Learned estimates of DFT results for known or invented materials (not calculations).

| Formula | Symmetry | Case | Functional | Heat capacity weighted anharmonic linewidth percent of frequency |
|---|---|---|---|---|
| W2Sr3O6F6 | Cmcm | absolute temperature 300 K | ML-r²SCAN+rVV10 | 4.04 |
| HfZn2O4 | C2 | absolute temperature 300 K | ML-r²SCAN | 2.20 |
| cubic Rh2NiO4 | - | absolute temperature 300 K | ML-r²SCAN | 0.51 |
| HfAcBaN3 | P2_1/m | absolute temperature 300 K | ML-r²SCAN | 2.66 |
| VYCa2O6 | P2_1/c | absolute temperature 300 K | ML-r²SCAN+U | 5.41 |
| cubic double perovskite GaSr2SbO6 | - | absolute temperature 300 K | ML-r²SCAN | 3.02 |
| ordered ZrTe0.375Se1.125S0.5 | P6_3/mmc | absolute temperature 300 K | ML-r²SCAN+rVV10 | 1.35 |
| ScAs3Se6 | C2/m | at 300 K | ML-r²SCAN+rVV10 | 4.18 |
| Nd4O3Cl6 | C2/c | absolute temperature 300 K | ML-r²SCAN+rVV10 | 4.01 |
| BaZnSe2O8 | P-1 | absolute temperature 300 K | ML-r²SCAN+U | 4.33 |
| Ca2YTe3As3O6 | P-6m2 | at 300 K | ML-r²SCAN+rVV10 | 3.31 |
| ScRh(AsO4)2 | I-4m2 | at 300 K | ML-r²SCAN | 1.79 |
| Ca3OTe2 | Pnma | at 300 K | ML-r²SCAN+rVV10 | 2.11 |
| ordered Al0.5In0.5Bi2Se4Br0.5Cl0.5 | C2/m | absolute temperature 300 K | ML-r²SCAN+rVV10 | 4.27 |
| Al4Ge9SiO26 | Immm | at 300 K | ML-r²SCAN | 0.83 |
| SnCa7Ba2Se10 | P-3m1 | absolute temperature 300 K | ML-r²SCAN+rVV10 | 2.09 |
| Nb2BaK2O7 | Pmm2 | absolute temperature 300 K | ML-r²SCAN | 3.92 |
| Ag3Al2La3Ba3Te7Se4 | Cmcm | absolute temperature 300 K | ML-r²SCAN+rVV10 | 2.93 |
| InY4EuSe9 | I-42m | absolute temperature 300 K | ML-r²SCAN | 2.34 |
| FrDy2I7 | Pnma | at 300 K | ML-r²SCAN+rVV10 | 5.18 |
| AlGaCdSe4 | I-4 | absolute temperature 300 K | ML-r²SCAN | 1.08 |
| SrSeO3 | Pnma | absolute temperature 300 K | ML-r²SCAN | 2.62 |
| Ag3BaB3Sb2S11 | C2 | absolute temperature 300 K | ML-r²SCAN | 6.00 |
| Fe3LiAs2O9 | P2 | absolute temperature 300 K | ML-r²SCAN+U | 2.85 |
| AcYK2Se4 | P2/m | absolute temperature 300 K | ML-r²SCAN | 1.54 |
| ZrMnO3 | Pnma | absolute temperature 300 K | ML-r²SCAN+U | 4.62 |
| ZnNa2TeSe | P3m1 | absolute temperature 300 K | ML-r²SCAN+rVV10 | 4.41 |
| Li2Te | Fm-3m | at 300 K | ML-r²SCAN | 1.88 |
| W10Y3La2Na5O40 | I-4 | absolute temperature 300 K | ML-r²SCAN | 3.15 |
| TaBa3P3O | Pnma | absolute temperature 300 K | ML-r²SCAN+rVV10 | 1.67 |
| In2AlY9N12 | R-3m | absolute temperature 300 K | ML-r²SCAN | 3.19 |